Estimated by a model fitted to DFT

hexagonal MoP(10-10)/rhombohedral CuCrO2(1-102) interface; surrogate r²SCAN+rVV10 (remark: this method failed a lab check: work of separation); work of separation 1.1 J/m²
cubic LaCd(100)/cubic LuIr2(111) interface; surrogate r²SCAN+rVV10; work of separation 3.7 J/m²